# Learned estimates of DFT results for possibly hypothetical materials (not simulated directly)

## GaAs0.25Sb0.75/Al0.9375Ga0.0625As0.875P0.125 on GaAs(001)
ML-HSE06 + spin-orbit coupling results
remark: this method failed a lab check
hole barrier from GaAs0.25Sb0.75 into Al0.9375Ga0.0625As0.875P0.125: 1.5 eV

## Li2MgCu6 (space group P3m1, #156)
ML-r2SCAN results
estimated band gap: 0.0 eV